Neural-network predictions.

| Formula | Space group | Theory | Bulk modulus B_0 [GPa] |
|---|---|---|---|
| Na2P2O5Cl2 | C2/c | ML-r2SCAN | 19.0 |
| GaCoO3 | P4mm | ML-r2SCAN+U | 195 |
| CaFeSb | Pnma | ML-r2SCAN | 57 |
| Y2RhPdIn | Imm2 | ML-r2SCAN | 98 |
| Nb3Cr2Ir6Os2Pt3 | Pmn21 | ML-r2SCAN | 298 |
| LiAl(SeO4)2 | P-4 | ML-r2SCAN | 14.9 |
| La2ThZr2Pd6Au | P4mm | ML-r2SCAN | 107 |
| CuGa2AsTe2 | I-4m2 | ML-r2SCAN+rVV10 | 62 |
| BaFeB4 | I4/mmm | ML-r2SCAN | 110 |
| apatite-type Sr5(PO4)3Cl | - | ML-r2SCAN | 75 |
| Ti3Au2Ga | P4/mmm | ML-r2SCAN | 141 |
| Li9Nb3Ga6Mo6W10 | P-6m2 | ML-r2SCAN | 125 |
| RbZr2O2Ca | P63/mmc | ML-r2SCAN | 70 |
| NbAgSe4 | P-6m2 | ML-r2SCAN+rVV10 | 38.7 |
| Sr2YInO5 | Cmc21 | ML-r2SCAN | 97 |
| LaSe3Ge | Cmcm | ML-r2SCAN | 52 |
| Ca2Ag2HfSe5 | C2/m | ML-r2SCAN+rVV10 | 57 |
| RhAuAl2 | Cmme | ML-r2SCAN | 175 |
| LiAlCr4Se8 | F-43m | ML-r2SCAN | 68 |
| Hf2Ta2C2InP | Pm | ML-r2SCAN | 181 |
| Sc3Ti12Rh3S32 | P63/mcm | ML-PBEsol | 63 |
| Sc2ZrSnB | P4/mmm | ML-r2SCAN | 103 |
| HgW18S35 | P3m1 | ML-r2SCAN+rVV10 | 51.1 |
| Bi2OF4 | P-3m1 | ML-r2SCAN+rVV10 | 84 |